Task: estimate the ML-r2SCAN with HSE06 band edges result for Be(B) in tetragonal B1 Cu2 Ga1 S4 (I-4, #82) (remark: further charges may be stable).
Answer: ε(0/-) − E_v 0.19 eV

Task: estimate the ML-r2SCAN+rVV10 with HSE06 band edges result for V(P) in monoclinic As3 Mg2 P1 Sn2 (C2, #5) (remark: further charges may be stable).
Answer: ε(0/-) − E_v 0.85 eV

Q: What does ML-hybrid DFT (HSE06) give for C(As) in orthorhombic As3 Ga5 S3 (Pmm2, #25) (remark: further charges may be stable)?
A: The ε(0/-) − E_v is 0.06 eV.

Q: What does ML-r2SCAN with HSE06 band edges give for N on Se's site in Na2Sn2Se3 (Cc) (remark: further charges may be stable)?
A: The ε(0/-) − E_v is 0.22 eV.

Q: What does ML-r2SCAN with HSE06 band edges give for Mg(C) in rhombohedral C3 In2 O9 (R32, #155) (remark: further charges may be stable)?
A: The ε(0/-) − E_v is 2.18 eV.

Task: estimate the ML-r2SCAN with HSE06 band edges result for Ti(Nb) in rhombohedral Ba4 Nb2 O12 Te1 (R3m, #160) (remark: further charges may be stable).
Answer: ε(0/-) − E_v 0.87 eV

Q: What does ML-r2SCAN with HSE06 band edges give for Li(Mg) in wurtzite-derived Mg2PN3 (remark: further charges may be stable)?
A: The ε(0/-) − E_v is 0.73 eV.

Task: estimate the ML-hybrid DFT (HSE06) result for Nb(Zr) in rhombohedral B6 O18 Sr7 Zr1 (R-3, #148) (remark: further charges may be stable).
Answer: ε(0/-) − E_v 4.16 eV

Q: What does ML-hybrid DFT (HSE06) give for Pb(Bi) in monoclinic Bi3 In1 Se8 Sn2 (C2/m, #12) (remark: further charges may be stable)?
A: The ε(0/-) − E_v is 0.00 eV.

Q: What does ML-r2SCAN+rVV10 with HSE06 band edges give for Mn on Al's site in Al2SbAs (I-42d) (remark: further charges may be stable)?
A: The ε(0/-) − E_v is 0.63 eV.

Q: What does ML-r2SCAN with HSE06 band edges give for V(H) in monoclinic As2 F13 H1 Sn1 (P21/c, #14) (remark: further charges may be stable)?
A: The ε(0/-) − E_v is 3.33 eV.

Task: estimate the ML-hybrid DFT (HSE06) result for V(S) in monoclinic S8 Sn2 Zr3 (C2/m, #12) (remark: further charges may be stable).
Answer: ε(0/-) − E_v 1.25 eV

Q: What does ML-hybrid DFT (HSE06) give for Sn on As's site in Ca3Ge2As4 (P21/c) (remark: further charges may be stable)?
A: The ε(0/-) − E_v is 0.50 eV.

Task: estimate the ML-DD-RSH-CAM result for Ni(Rb) in tetragonal K4 Ni15 Rb6 S20 (I4/mcm, #140) (remark: further charges may be stable).
Answer: ε(0/-) − E_v 2.67 eV

Task: estimate the ML-r2SCAN with HSE06 band edges result for Pb on Bi's site in ScNiBi (F-43m) (remark: further charges may be stable).
Answer: ε(0/-) − E_v 0.00 eV

Task: estimate the ML-r2SCAN with HSE06 band edges result for Ni(Ga) in orthorhombic Ga1 S6 Y3 (Cmc21, #36) (remark: further charges may be stable).
Answer: ε(0/-) − E_v 0.91 eV

Task: estimate the ML-r2SCAN+rVV10 with HSE06 band edges result for V(H) in monoclinic As1 H1 O4 Ti1 (P21/c, #14) (remark: further charges may be stable).
Answer: ε(0/-) − E_v 1.26 eV

Task: estimate the ML-hybrid DFT (HSE06) result for Ga(Ge) in monoclinic Ge1 S3 Si1 (P21/c, #14) (remark: further charges may be stable).
Answer: ε(0/-) − E_v 1.39 eV

Q: What does ML-hybrid DFT (HSE06) give for Au(In) in thortveitite-type indium disilicate (remark: further charges may be stable)?
A: The ε(0/-) − E_v is 2.56 eV.

Task: estimate the ML-hybrid DFT (HSE06) result for V(Ta) in cubic Ga1 Ir1 Li1 Ta1 (F-43m, #216) (remark: further charges may be stable).
Answer: ε(0/-) − E_v 0.45 eV

Q: What does ML-r2SCAN with HSE06 band edges give for Se vacancy in Ga2Se3 (Imm2) (remark: further charges may be stable)?
A: The ε(0/-) − E_v is 1.37 eV.

Task: estimate the ML-r2SCAN with HSE06 band edges result for V(Cu) in kesterite Cu2BeSnS4 (remark: further charges may be stable).
Answer: ε(0/-) − E_v 0.06 eV

Task: estimate the ML-hybrid DFT (HSE06) result for N(Te) in rhombohedral bismuth(III) telluride (R-3m, #166) (remark: further charges may be stable).
Answer: ε(0/-) − E_v 0.00 eV

Q: What does ML-r2SCAN+rVV10 with HSE06 band edges give for interstitial P in Sr3GaP3 (Cmce) (remark: further charges may be stable)?
A: The ε(0/-) − E_v is 0.93 eV.

Q: What does ML-r2SCAN+rVV10 with HSE06 band edges give for Tm(Te) in orthorhombic magnesium telluromolybdate (P21212, #18) (remark: further charges may be stable; 4f levels left out)?
A: The ε(0/-) − E_v is 1.53 eV.

Q: What does ML-DD-RSH-CAM give for V(Cs) in trigonal Cs1 Ho1 K2 O8 P2 (P-3m1, #164) (remark: further charges may be stable; 4f levels left out)?
A: The ε(0/-) − E_v is 2.42 eV.

Task: estimate the ML-hybrid DFT (HSE06) result for Ba on In's site in InGaTe3 (Cc) (remark: further charges may be stable).
Answer: ε(0/-) − E_v 0.20 eV

Q: What does ML-hybrid DFT (HSE06) give for Zr on Tb's site in CsTbZnSe3 (Cmcm) (remark: further charges may be stable; 4f levels left out)?
A: The ε(0/-) − E_v is 2.90 eV.

Q: What does ML-r2SCAN with HSE06 band edges give for Sb(Se) in triclinic Ge1 Li1 Se2 (P-1, #2) (remark: further charges may be stable)?
A: The ε(0/-) − E_v is 1.09 eV.

Task: estimate the ML-r2SCAN+rVV10 with HSE06 band edges result for Mg(Tm) in orthorhombic In1 Na3 Te6 Tm2 (I212121, #24) (remark: further charges may be stable; 4f levels left out).
Answer: ε(0/-) − E_v 0.12 eV

Q: What does ML-r2SCAN with HSE06 band edges give for Mn(Ga) in chalcopyrite GaAlN2 (remark: further charges may be stable)?
A: The ε(0/-) − E_v is 2.34 eV.

Task: estimate the ML-r2SCAN with HSE06 band edges result for Y(Ca) in tuite (TCP) (remark: further charges may be stable).
Answer: ε(0/-) − E_v 6.58 eV